Estimates, from a fitted model

# ML-estimated C_12 [gigapascals]; ML-estimated bulk modulus [GPa]; ML-estimated linear expansion coefficient [10⁻⁶/K]; ML-estimated formation enthalpy [eV per atom]
Y2Pd7: 120 150 12.1 -0.79
Cu0.8Ni0.2: 130 150 15.2 0.00
Zn2PbO4: 110 160 8.5 -1.43
Be2MnO4: 120 190 8.8 -2.56
Cr0.98Fe0.02: 68 160 7.5 0.07
GdAl: 36 60 13.7 -0.48
Be2SnO4: 130 190 6.2 -2.58
LiCaGa3S6: 28 46 11.7 -1.31
TiGe3: 49 110 14.0 -0.34
cobaltic oxide: 160 240 8.1 -1.27
K14Ta2AlAs9: 12 20 29.0 -0.64
MgZn: 39 52 24.0 -0.12
Y2Pd2O7: 130 200 7.8 -2.17
Li0.9Pd0.1: 17 20 36.3 -0.11
N0.66P1.34: 18 46 7.6 -0.04
Ta0.97Re0.03: 160 200 6.5 -0.04
GaB2C5: 90 100 8.5 0.15
Ce0.1Hf0.9: 61 90 7.2 -0.07
VSiRh2: 160 230 10.2 -0.64
V0.3Cr0.7: 150 220 7.4 -0.01
MgKO3: 47 68 20.3 -1.77
SmY2Si2Ir2: 90 120 9.9 -1.00
Hf0.3Zr0.7O2: 130 180 7.0 -3.83
Sr3Eu2Ge3O12: 59 110 7.8 -2.88